Surrogate-model predictions

When Mg on Ge's site next to N on O's site in rutile GeO2 (P42/mnm) is calculated with ML-predicted HSE06 hybrid DFT (remark: shallow levels aren't counted), the double donor level (2+/+) above Ev is 1.21 eV.